All results below come from a machine-learned surrogate that estimates what the named method would give; none is a calculation or measurement. Some random noise has been added.

If you need the relaxed separation work (lower of the values for leaving the impurity on the film or on the substrate) for the Ta(110)-on-rhombohedral trifluoride-type AlF3(01-12) interface carrying a sheet density of 4.2e14 S atoms per cm² (remark: this method failed a lab check: a work of adhesion's change between two substrates), ML-predicted r2SCAN+rVV10 gives 0.8 J/m².
Going by ML-predicted r2SCAN+rVV10, the relaxed adhesion energy (work per area to split the interface, minimized over which surface keeps the impurity) for the Mo(110)-on-Sr-ended SrZrO3(101) (orthorhombic perovskite structure) interface carrying 1.2e15 Si atoms per square centimetre (remark: this method failed a lab check: a work of adhesion's change between two substrates) should be 1.04 J/m2.
Question: For the Pd(001)/PtCoO2(11-20) (delafossite structure) interface after the addition of 9.2 atoms/nm² of Mg (remark: this method has passed no lab check, and failed one on pairs that react), what is the work of separation (relaxed, with the impurity staying on whichever surface gives the lower energy) in ML-predicted r2SCAN+rVV10? Answer: about 3.1 J/m2.
[ML-predicted r2SCAN] The relaxed separation energy per unit area for the interface between Co(0001) and X1 oxyorthosilicate-type La2SiO5(100) containing 2.9e14 Si atoms per square centimetre (remark: not checked against measurements) is 1.3 J/m2.
Going by ML-predicted r2SCAN, the interfacial work of separation for the Cu(111)/rock salt-type TiN(110) interface with C at 9.5 atoms per nm² (remark: not checked against measurements) should be 1.86 J/m².
The ML-predicted r2SCAN+rVV10 prediction for the work of separation after relaxation of an interface holding 2.4e14 O atoms per square centimetre between Li(110) and Nb-ended aluminium diboride-type NbB2(0001) (remark: this method has passed no lab check, and failed one on pairs that react) is 2.4 J/m².
Question: For a film of Os(0001) on Co2Si-type Ni2Si(210) with 5.6e14 atoms/cm² of Zr at the interface (remark: this method has passed no lab check, and failed one on pairs that react), what is the relaxed interfacial work of separation in ML-predicted r2SCAN+rVV10? Answer: 3.9 J/m2.
